These calculated values have been blurred a little, so none is exact

F on the O sublattice with the Al-on-Hf substitution as its nearest neighbour in monoclinic HfO2 was studied in approximate HSE06, where its ε(+1/0) referenced to the valence band edge equals 0.26 eV.